Estimated by a model fitted to DFT

compound & functional & remark & work of separation [J/m2] \\
\hline
I-42d ZnGeAs2(100) on I-42d CaGeN2(001) & surrogate r2SCAN+rVV10 & - & 1.52 \\
InGaP$_2$(112) [zincblende (110)] covered by TaIr$_3$(100) & surrogate r2SCAN+rVV10 & this method failed a lab check: work of separation & 3.73 \\
LuPd(110) covered by SrSn(010) & surrogate r2SCAN+rVV10 & - & 1.07 \\
ZrTe(11$\bar{2}$0) covered by LaCd(110) & surrogate r2SCAN+rVV10 & - & 1.57 \\
Ge(111) covered by CaSe(100) & surrogate r2SCAN+rVV10 & - & 0.68 \\
Cs$_2$HgO$_2$(101) covered by Cu$_3$Al(100) & surrogate r2SCAN+rVV10 & this method failed a lab check: work of separation & 0.33 \\
Pt(111) covered by Be(10$\bar{1}$0) & surrogate r2SCAN+rVV10 & - & 4.82 \\
La$_2$TiO$_5$(001) covered by CoSi$_2$(110) & surrogate r2SCAN+rVV10 & this method failed a lab check: work of separation & 1.9 \\
Hf(10$\bar{1}$1) covered by LiPd(10$\bar{1}$1) & surrogate r2SCAN+rVV10 & - & 3.06 \\
TiO$_2$(100) [P4$_2$/mnm] covered by SiS$_2$(010) & surrogate r2SCAN+rVV10 & - & 0.21 \\
Li$_2$AgSb(100) covered by TbAs(100) & surrogate r2SCAN+rVV10 & this method failed a lab check: work of separation & 0.94 \\
Ta-terminated tungsten carbide-type TaN(10$\bar{1}$1)/Pd(001) interface & surrogate r2SCAN+rVV10 & this method has passed no lab check, and failed one on pairs that react & 5.15 \\